# Surrogate-model predictions (not simulated directly)

Calculations on cubic TiN(100)/body-centered tetragonal In(101) with ML-r²SCAN+rVV10 (remark: this method failed a lab check) yield an ideal work of separation of 0.94 J m-2.
Calculations on non-crystalline Al0.65Hf0.35O1.413N0.175 with ML-r2SCAN meta-GGA (remark: a learned potential made the glass) yield a DC dielectric constant of 12.8.
Calculations on the perovskite GdScO3(001)/tetragonal Ga2AsP(112) [zincblende (110)] heterojunction with ML-r²SCAN+rVV10 with HSE06 band edges (remark: 4f levels left out) yield a hole barrier from GdScO3 into Ga2AsP of -2.61 eV.
With ML-r2SCAN meta-GGA, we obtain for the monoclinic Li5GeAs3 (0 0 1) surface [C2/c] an IP of 3.78 eV.
Calculations on the tetragonal ScGeZn2 (0 0 1) surface [P4/mmm] with ML-r2SCAN meta-GGA yield a work function Φ of 4.07 eV.
Calculations on rhombohedral Sn3AgTe4 [R-3m] with ML-r²SCAN+rVV10 yield an unscreened plasma frequency of 3.44 eV.
With ML-HSE06 hybrid DFT, we obtain for GeN3 [R3] an estimated bandgap of 3.35 eV.
Calculations on monoclinic NpRb2Br4Cl2 [C2/m] with ML-r²SCAN+rVV10 yield a hole effective mass of 7.0 m_0.